crystal & space group & case & theory & adsorption energy of H by HSE06 [eV] \\
\hline
calcium lanthanum thorium nitride CaLa₂ThN₄ & I4/mmm, #139 & (103) surface plane & an ML model of the study of adsorption in HSE06 (starting from r2SCAN's structures) & -0.58 \\